Surrogate-model predictions

Formula & Space group & Case & Functional & Remark & Result \\
\hline
4H-silicon carbide & P6₃mc, #186 & C self-interstitial complexed with substitutional Ti on the Si site (Cᵢ–Ti_Si) & ML-predicted HSE06 & - & pairing energy (EF at the VBM, positive if bound) 0.91 eV \\
corundum (aluminum oxide) & - & substitutional Mo on the Al site complexed with substitutional Ba on the Al site (Mo_Al–Ba_Al) & ML-predicted HSE06 & shallow levels aren't counted & (-2/-3) thermodynamic transition level above the valence band edge 7.93 eV \\
tungstenite (tungsten disulphide) & P6₃/mmc, #194 & substitutional Ti on the W site complexed with substitutional Mg on the W site (Ti_W–Mg_W) & surrogate HSE06 & - & pairing energy (EF at the VBM, positive if bound) 0.65 eV \\
alpha-quartz germania & - & C interstitial defect complexed with an O vacancy (Cᵢ–V_O) & ML-HSE06 & - & pairing energy (Fermi level at the host's own trapped hole's level, positive if bound) -2.9 eV \\
bixbyite yttria & - & substitutional Mo on the Y site complexed with substitutional Al on the Y site (Mo_Y–Al_Y) & ML-predicted HSE06 & shallow levels aren't counted & (+3/+2) thermodynamic transition level above the valence band edge 1.97 eV \\
wurtzite GaN & P63mc & Na on Ga's site next to interstitial Ga & ML-estimated HSE06 & - & pairing energy (Na_Ga (q = -2) + Gaᵢ (q = +3) ⇌ (Na_Ga-Gaᵢ) (q = +1), positive if bound) 4.83 eV \\
diamond cubic silicon & - & K interstitial defect complexed with Sb on a lattice site (Kᵢ–Sb_Si) & ML-predicted HSE06 & shallow levels aren't counted & (+2/0) thermodynamic transition level above the valence band edge 1.03 eV \\
monoclinic hafnia & P2₁/c, #14 & substitutional Ti on the Hf site complexed with substitutional Te on the O site (Ti_Hf–Te_O) & ML-HSE06 & shallow levels aren't counted & (+4/+2) thermodynamic transition level above the valence band edge 1.47 eV \\
Si2N2O & Cmc21 & I on N's site next to a vacancy of Si & estimated HSE06 & - & pairing energy (EF at midgap, positive if bound) 6.41 eV \\
zircon-type ZrSiO₄ & - & substitutional Mg on the Zr site complexed with substitutional Ag on the Zr site (Mg_Zr–Ag_Zr) & ML-HSE06 & - & pairing energy (Ag_Zr (q = 0) + Mg_Zr (q = 0) ⇌ (Ag_Zr-Mg_Zr) (q = 0), positive if bound) 0.8 eV \\
bixbyite In2O3 & Ia-3 & S on O's site next to Zn on In's site & ML-estimated HSE06 & shallow levels aren't counted & (+3/+1) thermodynamic transition level above the valence band edge 1.42 eV \\
monoclinic zirconium dioxide & - & substitutional Se on the O site complexed with an O-on-Zr antisite (Se_O–O_Zr) & surrogate HSE06 & shallow levels aren't counted & (-3/-4) thermodynamic transition level below the conduction band edge 0.84 eV \\
rutile SnO2 & P42/mnm & Li on Sn's site next to P on Sn's site & surrogate HSE06 & - & pairing energy (neutral defects, positive if bound) 3.31 eV \\
zinc-blende SiGe & - & Mn interstitial defect complexed with substitutional Zn on the Ge site (Mnᵢ–Zn_Ge), an ordered alloy & ML-HSE06 & shallow levels aren't counted & (+1/0) thermodynamic transition level above the valence band edge 0.04 eV \\
fluorite-type calcium fluoride & Fm3̄m, #225 & migration of the Ge interstitial, q=+2 & surrogate r²SCAN & - & migration barrier 1.74 eV \\
β-gallium(III) oxide & - & substitutional Y on the Ga site complexed with substitutional Nb on the Ga site (Y_Ga–Nb_Ga) & estimated HSE06 & shallow levels aren't counted & (+1/0) thermodynamic transition level above the valence band edge 3.58 eV \\
wurtzite ZnO & P63mc & Li on Zn's site next to interstitial C & estimated HSE06 & shallow levels aren't counted & (+1/0) thermodynamic transition level above the valence band edge 1.84 eV \\
2H-molybdenum disulphide & P6₃/mmc, #194 & H interstitial defect complexed with a Cu interstitial defect (Hᵢ–Cuᵢ) & ML-estimated HSE06 & - & pairing energy (EF at midgap, positive if bound) 0.52 eV \\
wurtzite aluminum nitride & P6₃mc, #186 & substitutional Sn on the Al site complexed with substitutional Ge on the Al site (Sn_Al–Ge_Al) & ML-predicted HSE06 & shallow levels aren't counted & (+2/0) thermodynamic transition level below the conduction band edge 1.69 eV \\
β-silicon nitride & P6₃/m, #176 & migration of the Sb interstitial, q=+1 & ML-estimated HSE06 & - & migration barrier 0.09 eV \\
cubic cadmium telluride & - & Te vacancy complexed with substitutional Ca on the Cd site (V_Te–Ca_Cd) & surrogate HSE06 & - & pairing energy (Ca_Cd (q = 0) + V_Te (q = +2) ⇌ (Ca_Cd-V_Te) (q = +2), positive if bound) 0.18 eV \\
C & Fd-3m & Zn on C's site next to interstitial H & ML-predicted HSE06 & shallow levels aren't counted & (0/-1) thermodynamic transition level above the valence band edge 1.52 eV \\
IGZO (InGaZnO₄) & P2/m, #10 & substitutional Ti on the Ga site complexed with substitutional K on the In site (Ti_Ga–K_In), an ordered alloy & ML-estimated HSE06 & - & pairing energy (K_In (q = +1) + Ti_Ga (q = +1) ⇌ (K_In-Ti_Ga) (q = +2), positive if bound) -0.07 eV \\
antiferrodistortive STO & - & vanadium interstitial defect complexed with substitutional Zn on the Ti site & ML-predicted HSE06 & - & pairing energy (neutral defects, positive if bound) 4.82 eV \\